Formula & Space group & Case & Theory & Remark & Result \\
\hline
monolayer GaSe on Mo(100) & - & - & ML-r2SCAN+rVV10 & - & unrelaxed separation energy per unit area 4.06 J/m² \\
BaZrO3/NaNb0.75Sb0.25O3 on Ba0.5Pb0.5TiO3(001) & - & - & an ML model of a dielectric-dependent hybrid + spin-orbit coupling & this method failed a lab check & valence-band offset (BaZrO$_3$ minus NaNb$_{0.75}$Sb$_{0.25}$O$_3$) -0.17 eV \\
silicon aluminum lanthanum oxynitride glass (Si$_{0.41}$Al$_{0.31}$La$_{0.28}$O$_{1.019}$N$_{0.458}$) & - & - & ML-r2SCAN & a learned potential made the glass & estimated E$_{gap}$ (incl. tail states) 3.15 eV \\
Ir$_{13}$Al$_{12}$Si$_{16}$ & Pm$\bar{3}$m & neutral Vac$_{Ir}$ defect, at the Ir-rich extreme & ML-PBEsol & - & defect formation enthalpy ΔH$_f$ 0.09 eV \\
Ta$_6$InBi$_5$O$_{24}$ & P$\bar{3}$ & (0001) surface plane, from the bulk band edges & ML-r2SCAN & - & ionization potential (IP) 5.90 eV \\
Sr2ZnSiS5 & P21 & interstitial H & an ML model of the study of a defect (r2SCAN+rVV10, against HSE06's band edges) & further charges may be stable & defect formation energy E$_f$ (E$_F$ at midgap, most favorable chemical potentials) 1.58 eV \\
ordered ScGa$_{0.5}$In$_{0.5}$Se$_2$ & I$\bar{4}$ & - & ML-QSGW & - & estimated band-gap energy 2.11 eV \\
K2Pb9(P4O13)2(P2O7)2 & P-1 & - & ML-r2SCAN & - & hole effective mass m$_h$* 7.6 m0 \\